Estimates for ideal, clean interfaces

{"compound": "α-Co2Si (001) grown on cubic Fe3O4 (100)", "method": "ML-estimated r2SCAN+rVV10", "ideal work of separation [J/m2]": 2.54}
{"compound": "hexagonal Tm (10-10) grown on orthorhombic Sr3GeO (010)", "method": "ML-estimated r2SCAN+rVV10", "remark": "this method failed a lab check: work of separation", "ideal work of separation [J/m2]": 1.66}
{"compound": "P6/mmm TiB2(10-12) on Im-3m Cr(100)", "method": "ML-estimated r2SCAN+rVV10", "ideal work of separation [J/m2]": 5.02}
{"compound": "cubic GaAs (111)B grown on trigonal La2O2S (0001)", "method": "ML-estimated r2SCAN+rVV10", "ideal work of separation [J/m2]": 0.98}
{"compound": "Pm-3m LaPd3(110) on Fm-3m Pd(111)", "method": "ML-estimated r2SCAN+rVV10", "ideal work of separation [J/m2]": 3.21}
{"compound": "cubic ZrB12 (100) grown on tetragonal Na2HgO2 (001)", "method": "ML-estimated r2SCAN+rVV10", "remark": "this method failed a lab check: work of separation", "ideal work of separation [J/m2]": 0.94}
{"compound": "tetragonal CoPt (101) grown on rhombohedral NaErS2 (10-11)", "method": "ML-estimated r2SCAN+rVV10", "remark": "this method failed a lab check: work of separation", "ideal work of separation [J/m2]": 1.35}
{"compound": "tetragonal CdZnTe2 (100) [zincblende (110)] grown on hexagonal CrSi2 (10-10)", "method": "ML-estimated r2SCAN+rVV10", "ideal work of separation [J/m2]": 1.53}
{"compound": "Rh (111) on a MoSi2 (110) substrate", "method": "ML-estimated r2SCAN+rVV10", "remark": "this method has passed no lab check, and failed one on pairs that react", "ideal work of separation [J/m2]": 4.76}
{"compound": "I4/mcm Ta5Si3(110) on R-3m PtTe(0001)", "method": "ML-estimated r2SCAN+rVV10", "ideal work of separation [J/m2]": 2.21}
{"compound": "monoclinic HfS3 (001) grown on cubic RbBr (110)", "method": "ML-estimated r2SCAN+rVV10", "ideal work of separation [J/m2]": 0.26}
{"compound": "body-centered cubic Mo (100) grown on cubic SrS (100)", "method": "ML-estimated r2SCAN+rVV10", "remark": "this method failed a lab check: work of separation", "ideal work of separation [J/m2]": 1.25}